Machine-learned estimates follow: all values approximate what the named method would give, and none is a calculation or measurement. Some random noise has been added.

What does ML-HSE06 give for the binding energy (separated minus paired, all defects neutral) of Re on the Ge sublattice with the Mn_i defect as its nearest neighbour in SiGe, ordered as zinc blende (the real alloy is random)? 1.7 eV.
ML-HSE06 predicts the pair binding energy (neutral charge states, negative if unbound) for an extra Cl atom between lattice sites with a single Zn interstitial as its nearest neighbour in In0.5Ga0.5As, with In and Ga in alternate (001) planes (the real alloy is mostly random) to be about 0.22 eV.
The predicted overall cluster binding energy (all species neutral, positive when more stable than the fully separated parts) for the S2Te2V complex in Si (Fd-3m), using ML-HSE06, is 11.0 eV.
Within the ML-r2SCAN approximation, the interface segregation energy (lowest-energy interface site minus semiconductor bulk site) for Sn occupying one Si site at the buried interface of Er-covered Si(111) (remark: an idealized interface) takes the value -0.1 eV.
The short answer is that the ML-HSE06 capture energy (drop in energy on adding one neutral interstitial to the neutral cluster) for the vacancy-dopant cluster Te4V in silicon after capturing one Sc atom in an interstitial position is 0.47 eV.
According to ML-HSE06, the binding energy (energy released when two neutral defects form a neutral pair) for bixbyite Y2O3 with a single N atom replacing O sitting right next to the Ru interstitial equals 4.28 eV.
